Rough figures, taken from calculations and perturbed at random.

Within the approximate HSE06 + SOC approximation, the CBO (In0.875Al0.125As0.5625P0.4375 − In0.8125Ga0.1875As0.0625P0.9375) for an In0.8125Ga0.1875As0.0625P0.9375/In0.875Al0.125As0.5625P0.4375 heterostructure on a (001) InP substrate takes the value about -0.34 eV.
The table lists the approximate hybrid DFT (HSE06) segregation energy from bulk Ge for substitutional Mg on Ge or Si sites at the Ge/Si(001) interface (1.69×10¹⁴ atoms/cm²) as 0.09 eV.
With the approximate DFT (r2SCAN) functional, the energy of segregation to the interface from within Si0.5Ge0.5 for interstitial Br at the Si0.5Ge0.5/Si(111) interface (1.95×10¹⁴ atoms/cm²) (remark: another sort of site lies lower; the alloy is an ordered stand-in) works out to 0.00 eV.
For the NbN(100)/single-layer phosphorene contact, approximate r2SCAN+rVV10 gives the unrelaxed work of adhesion as 1.3 J/m^2.
With the approximate HSE06 + SOC functional, the CBO (Si0.03125Ge0.96875 − Si0.15625Ge0.84375) for a Si1−xGex (x = 0.84375)/Si1−xGex (x = 0.96875) heterostructure on a (001) Si0.15625Ge0.84375 substrate works out to -0.2 eV.
Going by approximate dielectric-dependent hybrid + SOC, the VBO (SrZrO3 − PbZr0.75Ti0.25O3) for a SrZrO3/PbZrxTi1−xO3 (x = 0.75) heterostructure on a (001) PbZr0.75Ti0.25O3 substrate should be about -1.25 eV.
If approximate hybrid DFT (HSE06) is used for a Zn–vacancy defect pair (Zn_Ga–V_P) in GaP, the resulting (2+/0) defect level below the bottom of the conduction band is about 1.97 eV.
The approximate HSE06 + SOC result for the VBO (In0.8125Al0.1875P0.8125Sb0.1875 − InAs) of an In0.8125Al0.1875P0.8125Sb0.1875/InAs heterostructure on a (001) InAs substrate is -0.10 eV.
For La on Al's site next to interstitial H in alpha-Al2O3 (R-3c), the approximate PBE0 binding energy for (La_Al-H_i)•• from La_Al• + H_i• (energy cost of separating the pair) is -0.32 eV.
Question: For a N–H defect pair (N_O–H_i) in baddeleyite-type HfO2, what is the binding energy for (N_O-H_i)× from N_O′ + H_i• (energy cost of separating the pair) in approximate PBE0? Answer: 1.27 eV.
When the 2D heterostructure MoSi2N4/GeI2 (remark: this method failed a lab check: barrier for holes) is treated with approximate r2SCAN+rVV10 with HSE06 band edges, the VBO (GeI2 − MoSi2N4) is 0.12 eV.
